Estimated by a model fitted to DFT

{"compound": "4H-SiC", "space_group": "P63mc", "system": "F substituting for C with the Mn_i defect as its nearest neighbour", "method": "ML-predicted HSE06", "complex binding energy for total charge 0 [eV]": 2.58}
{"compound": "monoclinic HfO2", "space_group": "P21/c", "system": "Nb on Hf's site next to Se on O's site", "method": "ML-estimated HSE06", "remark": "shallow levels aren't counted", "-1/-2 transition level relative to the CBM (downward) [eV]": 0.11}
{"compound": "α-Al2O3", "system": "nearest-neighbour configuration of one Re atom in place of a host Al atom and Sn on the Al sublattice", "method": "ML-estimated HSE06", "remark": "shallow levels aren't counted", "+2/+1 charge-state transition energy above the VBM [eV]": 4.15}
{"compound": "α-quartz SiO2", "system": "one Sn atom in place of a host Si atom next to one Sc atom in place of a host Si atom", "method": "estimated HSE06", "pair binding energy for a Fermi level at the conduction band's bottom [eV]": -1.07}
{"compound": "baddeleyite (ZrO2)", "system": "nearest-neighbor pair of a N atom at an interstitial site and a Hf atom occupying a Zr site", "method": "ML-predicted HSE06", "remark": "shallow levels aren't counted", "-1/-2 ionization level above the VBM [eV]": 3.56}
{"compound": "ZB GaAs", "system": "La_Ga-Ti_Ga pair", "method": "ML-predicted HSE06", "remark": "shallow levels aren't counted", "transition level above valence band (+1/0) [eV]": 0.74}
{"compound": "diamond cubic Si", "space_group": "Fd-3m", "system": "nearest-neighbour pair of Be occupying one Si site and a single Be atom replacing Si", "method": "ML-HSE06", "binding energy of the -3 complex [eV]": -1.07}
{"compound": "hafnon, HfSiO4", "system": "nearest-neighbour configuration of Cl at a site normally held by O and In at a site normally held by Si", "method": "ML-HSE06", "energy gain upon Cl_O(+1) + In_Si(0) → Cl_O–In_Si(+1) [eV]": 1.04}
{"compound": "β-Ga2O3", "system": "+1 state of diffusing Al interstitials", "method": "estimated HSE06", "energy barrier for diffusion (excluding formation) [eV]": 1.27}
{"compound": "zinc-blende GaSb", "system": "nearest-neighbour pair of C substituting for Sb and a vacant Ga site", "method": "surrogate HSE06", "binding energy (attraction positive) for C_Sb(-1) + v_Ga(-1) + h⁺ → C_Sb–v_Ga(-1) [eV]": -0.1}
{"compound": "argutite (GeO2)", "system": "Sb on Ge's site next to Y on Ge's site", "method": "estimated HSE06", "binding energy at E_F = mid-gap [eV]": 0.43}
{"compound": "wurtzite ZnO", "system": "single C interstitial as a nearest neighbour of interstitial F", "method": "surrogate HSE06", "remark": "shallow levels aren't counted", "ε(0/-1) above the valence band maximum [eV]": 2.41}
{"compound": "Hf0.5Zr0.5O2 in hafnia's polar orthorhombic form, with Hf and Zr in alternate (001) planes", "system": "nearest-neighbour pair of interstitial Cu and the Hf_O substitutional defect", "method": "ML-predicted HSE06", "energy gain upon Hf_O(+2) + Cu_i(+1) → Hf_O–Cu_i(+3) [eV]": 0.6}
{"compound": "cubic diamond (C)", "system": "Sn_C-F_i complex", "method": "ML-predicted HSE06", "equilibrium binding energy at mid-gap [eV]": 0.04}
{"compound": "wurtzite GaN", "space_group": "P63mc", "system": "substitutional P on the Ga site directly beside the C interstitial", "method": "ML-estimated HSE06", "remark": "shallow levels aren't counted", "thermodynamic charge transition level (+2/+1) from the valence band [eV]": 1.68}